Q: What does ML-r2SCAN give for BaPd3Te2 [C2/m]?
A: The K0 is 66 GPa.

Task: estimate the ML-r2SCAN result for Cr3P5Y2 [Cmmm].
Answer: formation energy per atom -1.0 eV/atom

Task: estimate the ML-r2SCAN+rVV10 result for a film of tetragonal YB4(100) on hexagonal Ru(10-10), coincidence cell 4 (remark: this method failed a lab check).
Answer: work of separation W_sep 3.7 J m⁻²

Task: estimate the ML-r2SCAN result for Cd3FeCr8S16 [R3m].
Answer: conduction-band effective mass 2.4 mₑ

Task: estimate the ML-r2SCAN result for CoY2Zn [Amm2].
Answer: predicted electronic band gap 0.0 eV

Task: estimate the ML-r2SCAN+rVV10 result for C13H17FO3S [P2_1].
Answer: conduction-band effective mass 7 mₑ

Task: estimate the ML-r2SCAN+rVV10 result for a film of rhombohedral RbLaO2(0001) on orthorhombic Cu2SnTe3(101) (remark: this method failed a lab check).
Answer: work of separation W_sep 0.3 J m⁻²

Task: estimate the ML-HSE06 result for Ba on Sc's site in Ba2ScTaO6 [I4mm] (remark: further charges may be stable).
Answer: (0/-1) thermodynamic transition level above the valence band edge 0.8 eV

Task: estimate the ML-r2SCAN+rVV10 result for C6H4ClN3O4 [P2_1].
Answer: formation energy per atom -0.1 eV/atom

Task: estimate the ML-r2SCAN+rVV10 with HSE06 band edges result for cubic LaAlO3(110) deposited on orthorhombic Bi2TeO6(010).
Answer: VBO (film − the substrate) 0.0 eV

Q: What does ML-r2SCAN with HSE06 band edges give for the point defect Cr_Ga in BaF5Ga [P2_12_12_1] (remark: further charges may be stable)?
A: The (+1/0) thermodynamic transition level above the valence band edge is 3.0 eV.

Q: What does ML-r2SCAN+rVV10 with HSE06 band edges give for the point defect In_Sn in Fe2In9P23Sn3Zn3 [P-1] (growth conditions most conducive to defect formation) (remark: further charges may be stable)?
A: The E_form (EF at midgap) is 0.2 eV.